# Estimates from a network trained on simulations (not first-principles results)

Fr₂HfO₃ [Cmce, orthorhombic]
functional: ML-DFT-HSE06
predicted band gap: 4.56 eV

Rb₂KAlSb₂ [Ibam, orthorhombic]
functional: ML-DFT-HSE06
predicted band gap: 1.55 eV

Mg₄Sn₃Hg₂Se₈O₄ [P2₁/c, monoclinic]
functional: ML-DFT-HSE06
predicted band gap: 1.54 eV

Rb₃Ag₂InTe₄ [Pna2₁, orthorhombic]
functional: ML-DFT-HSE06
predicted band gap: 1.83 eV

Ca₆Ta₃Ag₂Te₉Se₄ [Pmmn, orthorhombic]
functional: ML-DFT-HSE06
predicted band gap: 0.06 eV

AgSnTe [P2₁/c, monoclinic]
functional: ML-DFT-HSE06
predicted band gap: 0.05 eV

YLaSe₃ [C2/m, monoclinic]
functional: ML-DFT-HSE06
predicted band gap: 1.61 eV

SnTeO4 [Pna21]
functional: ML-DD-r²SCANH with spin-orbit coupling
predicted band gap: 4.22 eV